# Properties predicted by machine learning for possibly hypothetical materials

calcium metasilicate (Pm-3m), single Ca ↔ Si site swap, charge: 0 / ML-DFT (r2SCAN) / site-exchange energy for two neighboring atoms 6.91 eV
Ga2SbP (I-42d), single P ↔ Sb site swap, charge: 0 / ML-r2SCAN+rVV10 / site-exchange energy for two neighboring atoms 0.03 eV
GeAsSe (Pnna), single As ↔ Ge site swap, charge: 0 / ML-r2SCAN+rVV10 / site-exchange energy for two neighboring atoms 1.27 eV
AlGaZn3Se6 (R3), single Al ↔ Zn site swap, charge: 0 / ML-DFT (r2SCAN) / site-exchange energy for two neighboring atoms 0.31 eV
FeCo7 (Fm-3m), Co and Fe on each other's sites, charge: 0 / ML-DFT (r2SCAN) / site-exchange energy for two neighboring atoms -0.02 eV
NbSc2N3 (Immm), single Nb ↔ Sc site swap, charge: 0 / ML-DFT (r2SCAN) / site-exchange energy for two neighboring atoms -0.03 eV
Be6SiC4 (R3m), single Be ↔ C site swap, charge: 0 / ML-DFT (r2SCAN) / site-exchange energy for two neighboring atoms 3.41 eV
AlAgLa2Te5 (Cmc21), single Al ↔ La site swap, charge: 0 / ML-r2SCAN+rVV10 / site-exchange energy for two neighboring atoms 2.34 eV
Na2Cs2B10CO19 (P-1), single Na ↔ Cs site swap, charge: 0 / ML-DFT (r2SCAN) / site-exchange energy for two neighboring atoms 0.98 eV
Cu2Na2O3 (I41/amd), single Na ↔ Cu site swap, charge: 0 / ML-DFT (r2SCAN) / site-exchange energy for two neighboring atoms 1.33 eV
spinel Sc2CdS4, single Cd ↔ S site swap, charge: 0 / ML-DFT (r2SCAN) / site-exchange energy for two neighboring atoms 4.96 eV
C2H5NaN3O4PS (P-1), single N ↔ O site swap, charge: 0 / ML-r2SCAN+rVV10 / site-exchange energy for two neighboring atoms 0.70 eV
IrV (Pm-3m), single Ir ↔ V site swap, charge: 0 / ML-DFT (r2SCAN) / site-exchange energy for two neighboring atoms 1.37 eV
SnNa8P4 (Fd-3m), single Na ↔ Sn site swap, charge: 0 / ML-r2SCAN+rVV10 / site-exchange energy for two neighboring atoms 1.97 eV
Cu6YSi2 (I4/mmm), single Cu ↔ Si site swap, charge: 0 / ML-DFT (r2SCAN) / site-exchange energy for two neighboring atoms 0.96 eV
Ni2Sn (Pnma), Sn and Ni on each other's sites, charge: 0 / ML-DFT (r2SCAN) / site-exchange energy for two neighboring atoms 2.01 eV
Sr5Ge2P (I4/mcm), Sr and P on each other's sites, charge: 0 / ML-DFT (r2SCAN) / site-exchange energy for two neighboring atoms 4.29 eV
scandium antimonide (P63/mmc), single Sc ↔ Sb site swap, charge: 0 / ML-DFT (r2SCAN) / site-exchange energy for two neighboring atoms 6.18 eV
Sn2CuZnO6 (P1), single Cu ↔ Zn site swap, charge: 0 / ML-r2SCAN+U / site-exchange energy for two neighboring atoms 0.15 eV
Mo7Y7O30 (P-1), single Y ↔ Mo site swap, charge: 0 / ML-r2SCAN+U / site-exchange energy for two neighboring atoms 2.61 eV
In3AlY (I-4m2), single In ↔ Al site swap, charge: 0 / ML-DFT (r2SCAN) / site-exchange energy for two neighboring atoms -0.01 eV
Ho3BiS6 (P21/m), single Ho ↔ Bi site swap, charge: 0 / ML-DFT (r2SCAN) / site-exchange energy for two neighboring atoms 0.10 eV
GaTi3C4 (Pm-3m), single Ga ↔ Ti site swap, charge: 0 / ML-DFT (r2SCAN) / site-exchange energy for two neighboring atoms 1.15 eV
PtBeLa2O6 (P21/c), single Pt ↔ Be site swap, charge: 0 / ML-DFT (r2SCAN) / site-exchange energy for two neighboring atoms 1.91 eV
GaZrY (Pnma), single Ga ↔ Zr site swap, charge: 0 / ML-DFT (r2SCAN) / site-exchange energy for two neighboring atoms 1.74 eV
YCo2Ge2 (P4/nmm), Y and Ge on each other's sites, charge: 0 / ML-DFT (r2SCAN) / site-exchange energy for two neighboring atoms 3.17 eV
CaEu2Ag2 (Cmmm), Eu and Ag on each other's sites, charge: 0 / ML-DFT (r2SCAN) / site-exchange energy for two neighboring atoms 1.43 eV
VPtS2 (P63/mmc), single Pt ↔ S site swap, charge: 0 / ML-DFT (r2SCAN) / site-exchange energy for two neighboring atoms 3.50 eV
PtLa5Te2 (Pbam), single Te ↔ Pt site swap, charge: 0 / ML-DFT (r2SCAN) / site-exchange energy for two neighboring atoms 1.04 eV
In3Tl3Rb2F20 (C2/c), single In ↔ Rb site swap, charge: 0 / ML-DFT (r2SCAN) / site-exchange energy for two neighboring atoms 3.03 eV
Al4Zr2C5 (R-3m), single Al ↔ Zr site swap, charge: 0 / ML-DFT (r2SCAN) / site-exchange energy for two neighboring atoms 3.11 eV
Ir4Ge3 (Pnma), Ge and Ir on each other's sites, charge: 0 / ML-DFT (r2SCAN) / site-exchange energy for two neighboring atoms 1.96 eV